Note: every value here is a machine-learned estimate of the named method's result; none was calculated or measured. Some random noise has been added.

Within surrogate r2SCAN, the relaxed separation energy per unit area for Al3Sc(111) on NbB(010) (CrB structure) with B at a coverage of 0.38 ML where the two meet (remark: not checked against measurements) comes to 3.5 J/m².
With the surrogate r2SCAN+rVV10 functional, the relaxed separation work for an interface holding B at 4.8 atoms per nm² between Cu(111) and Co2Si-type Ni2Si(210) (remark: this method has passed no lab check, and failed one on pairs that react) works out to 3.2 J/m2.
When an overlayer of Sb(0001) on fluorite-type CoSi2(111) with 2.00 ML of Mn at the buried interface (remark: this method has passed no lab check, and failed one on pairs that react) is treated with surrogate r2SCAN+rVV10, the work of separation is 2.8 J/m2.
Within the surrogate r2SCAN+rVV10 approximation, the relaxed interfacial work of separation for NbN(110) (rock salt structure) covered first with 9.7e14 S atoms per square centimetre and then with W(110) (remark: this method has passed no lab check, and failed one on pairs that react) takes the value about 1.78 J/m2.
With surrogate r2SCAN+rVV10, the relaxed adhesion energy (work per area to split the interface, minimized over which surface keeps the impurity) for an overlayer of Li(110) on Nb-ended aluminium diboride-type NbB2(0001) with 12.0 atoms of B per square nanometre at the buried interface (remark: this method has passed no lab check, and failed one on pairs that react) is 2.9 J/m².
Checked the surrogate r2SCAN+rVV10 interfacial work of separation for an overlayer of K(110) on TaN-ended TaN(10-11) (tungsten carbide structure) with 6.5e14 atoms/cm² of Mn at the buried interface (remark: this method has passed no lab check, and failed one on pairs that react) and got 1.19 J/m².
Property: work of separation after relaxation; system: LaScO3(001) (orthorhombic perovskite structure) coated with RuAl(110), with Cl at a coverage of 0.62 ML at the boundary (remark: this method failed a lab check: a work of adhesion's change between two substrates); surrogate r2SCAN+rVV10 value: 0.84 J/m².
The surrogate r2SCAN number for the relaxed separation work of Sb(0001) bonded to S-ended 211 MAX-type Ti2SC(0001) with Ti at 0.43 monolayer coverage in between (remark: not checked against measurements) is 0.5 J/m2.
[surrogate r2SCAN+rVV10] The separation energy per unit area (after relaxation, impurity kept on the side that minimizes the energy) for a layer of Ir(001) on a substrate of TiO2-ended BaTiO3(001) (cubic perovskite structure) with 0.44 ML of Mn sandwiched between them (remark: this method failed a lab check: a work of adhesion's change between two substrates) is about 3.1 J/m2.
The predicted relaxed work of adhesion for Sn(100) in contact with Pd2Si(11-21) (Fe2P structure) across an interface containing 7.5 C atoms per square nanometre (remark: not checked against measurements), using surrogate r2SCAN, is 1.15 J/m².
The value we adopt for the surrogate r2SCAN+rVV10 work of separation (relaxed separated slabs minus the joined interface, per unit area, with the impurity on its preferred side) of an interface holding Mn at 2.9 atoms per nm² between Sb(0001) and LaOBr(001) (matlockite structure) (remark: this method failed a lab check: a work of adhesion's change between two substrates) is about 0.4 J/m².
At the surrogate r2SCAN+rVV10 level, the work of adhesion (energy per area to part the interface into relaxed surfaces, leaving the impurity where the energy is lower) for the Ag(111)/B-type pentoxide-type Nb2O5(111) interface after the addition of an amount of H equivalent to 0.86 ML (remark: this method failed a lab check: a work of adhesion's change between two substrates) is about 0.46 J/m².
Surrogate r2SCAN puts the relaxed separation energy per unit area for Au(111) on α-MoB-type WB(112) with F at 4.3 atoms per nm² trapped beneath the film (remark: not checked against measurements) at about 0.63 J/m².
